ML-r2SCAN+rVV10 predicts that the (110) facet of MgCdZnS3 (Cc, No. 9) has an E_vac − E_VBM of 6.6 eV.
ML-r2SCAN gives Pr2Be2O5 (C2/c, No. 15) an optical dielectric constant of 4.2.
ML-r2SCAN+U predicts that LiCo2O4 (P21/m) has an estimated E_gap of 1.1 eV.
ML-r2SCAN gives Ca6Mn4Sn2Pd3 (Imm2, No. 44) a G-modulus of 27 GPa.
ML-r2SCAN gives Mo16N21 (P-62m, No. 189) an estimated E_gap of 0.0 eV.
ML-r2SCAN gives melt-quenched amorphous Hf0.74Si0.21Al0.05O1.975 (remark: a learned potential made the glass) a static dielectric constant of 14.
ML-r2SCAN+rVV10 with HSE06 band edges gives the Im-3m Nb (110)/R-3m LaCuO2 (01-12) interface (remark: this method failed a lab check) a Schottky barrier Φn of 1.1 eV.
ML-r2SCAN predicts that Pd8Sb2P (Cm, No. 8) has an estimated E_gap of 0.0 eV.
ML-r2SCAN+rVV10 gives Cu (001) in contact with orthorhombic perovskite-structured LaGaO3 (120) (remark: this method failed a lab check) an ideal work of separation of 1.2 J m⁻².
ML-r2SCAN predicts that the (114) surface of BaPdSnGe2 (I4mm) has a work function of 3.6 eV.
an ML model of a dielectric-dependent hybrid with spin–orbit coupling predicts that β-Al0.5Ga1.5O3/β-Al0.5In0.25Ga1.25O3 on β-AlIn0.5Ga0.5O3(−201) (remark: this method failed a lab check) has an Ec(β-Al0.5In0.25Ga1.25O3) - Ec(β-Al0.5Ga1.5O3) of 0.0 eV.
ML-r2SCAN gives CaFeZnVO6 (P21/m) a bulk modulus K of 113 GPa.
an ML model of a dielectric-dependent hybrid with spin–orbit coupling gives β-AlIn0.5Ga0.5O3/β-Al0.75In0.5Ga0.75O3 on β-AlIn0.25Ga0.75O3(001) (remark: this method failed a lab check) an Ev(β-AlIn0.5Ga0.5O3) - Ev(β-Al0.75In0.5Ga0.75O3) of -0.1 eV.
ML-r2SCAN gives MoFPt (Pmmn, No. 59) a plasma frequency ωp of 5.1 eV.
ML-r2SCAN+rVV10 predicts that ML BiOI on a 1T-TaSe2 electrode has a Wad (unrelaxed) of 0.2 J m⁻².
ML-r2SCAN+rVV10 gives melt-quenched amorphous AlZrBOxNy (Al:Zr:B = 64:31:5, O:N = 87:13) (remark: a learned potential made the glass) an energy of formation of -3.1 eV per atom.
ML-PBEsol predicts that Y6AgIn (Cm, No. 8) has a bulk modulus K of 51 GPa.
ML-HSE06 with spin–orbit coupling predicts that the GaAsSb (Sb fraction 0.125)/AlAs heterojunction on a (110) Ge substrate (remark: this method failed a lab check) has an Ec(AlAs) - Ec(GaAs0.875Sb0.125) of 0.1 eV.
ML-r2SCAN+rVV10 predicts that the (10-17) surface of Pd3InSb8 (R-3) has a surface energy σ of 0.8 J m⁻².
ML-HSE06 with spin–orbit coupling predicts that the In0.75Ga0.25As0.75Sb0.25/InSb heterojunction on a (001) InAs substrate (remark: this method failed a lab check) has an Ec(InSb) - Ec(In0.75Ga0.25As0.75Sb0.25) of 0.6 eV.
ML-r2SCAN+rVV10 with HSE06 band edges predicts that Cmcm TiSi2(010) on F-43m CuI(110) (remark: this method failed a lab check) has a Schottky barrier Φn of 1.5 eV.
ML-r2SCAN predicts that a Bi3Co/a-SiO2 stack (remark: a learned potential made the glass) has a W_sep (unrelaxed) of 0.0 J m⁻².
ML-r2SCAN gives V6NiS (Pm-3, No. 200) a G-modulus of 101 GPa.
ML-r2SCAN+U predicts that ordered CaW0.5Mo0.5O3 (P21/c, No. 14) (remark: without LO-TO splitting) has a highest-frequency Γ mode without LO–TO splitting of 771 cm-1.